Properties predicted by machine learning for possibly hypothetical materials.

[ML-r2SCAN+rVV10] BL MgAsTe3 (remark: this method failed a lab check): W_sep = 0.279 J m-2
[ML-r2SCAN+rVV10] bilayer Ca2CuO2Br2 (remark: this method failed a lab check): W_sep = 0.274 J m-2
[ML-r2SCAN+rVV10] BL PdSeS (remark: this method failed a lab check): W_sep = 0.413 J m-2
[ML-r2SCAN+rVV10] BL TaNiTe2 (remark: this method failed a lab check): W_sep = 0.372 J m-2
[ML-r2SCAN+rVV10] BL SnTeS (remark: this method failed a lab check): W_sep = 0.267 J m-2
[ML-r2SCAN+rVV10] BL ZnPTe3 (remark: this method failed a lab check): W_sep = 0.284 J m-2
[ML-r2SCAN+rVV10] BL ThNCl (remark: this method failed a lab check): W_sep = 0.422 J m-2
[ML-r2SCAN+rVV10] BL Fe2Te3 (remark: this method failed a lab check): W_sep = 0.374 J m-2
[ML-r2SCAN+rVV10] BL GePSe3 (remark: this method failed a lab check): W_sep = 0.267 J m-2
[ML-r2SCAN+rVV10] BL HgPSe3 (remark: this method failed a lab check): W_sep = 0.272 J m-2
[ML-r2SCAN+rVV10] bilayer RhBr3 (remark: this method failed a lab check): W_sep = 0.227 J m-2
[ML-r2SCAN+rVV10] BL CrAsSe3 (remark: this method failed a lab check): W_sep = 0.307 J m-2
[ML-r2SCAN+rVV10] BL NbAgP2S6 (remark: this method failed a lab check): W_sep = 0.254 J m-2
[ML-r2SCAN+rVV10] BL VTeS3 (remark: this method failed a lab check): W_sep = 0.345 J m-2
[ML-r2SCAN+rVV10] BL OsSe2Br2 (remark: this method failed a lab check): W_sep = 0.268 J m-2
[ML-r2SCAN+rVV10] BL Nb3Se2 (remark: this method failed a lab check): W_sep = 0.483 J m-2
[ML-r2SCAN+rVV10] bilayer Cl2TeSe2 (remark: this method failed a lab check): W_sep = 0.256 J m-2
[ML-r2SCAN+rVV10] BL ZrTeSe4 (remark: this method failed a lab check): W_sep = 0.274 J m-2
[ML-r2SCAN+rVV10] BL GePHSe3 (remark: this method failed a lab check): W_sep = 0.271 J m-2
[ML-r2SCAN+rVV10] BL Ti2NbTe2 (remark: this method failed a lab check): W_sep = 0.399 J m-2
[ML-r2SCAN+rVV10] BL NbRuSe4 (remark: this method failed a lab check): W_sep = 0.371 J m-2
[ML-r2SCAN+rVV10] BL AlSe (remark: this method failed a lab check): W_sep = 0.224 J m-2
[ML-r2SCAN+rVV10] BL PtI2O6 (remark: this method failed a lab check): W_sep = 0.770 J m-2
[ML-r2SCAN+rVV10] BL HfOsSe4 (remark: this method failed a lab check): W_sep = 0.335 J m-2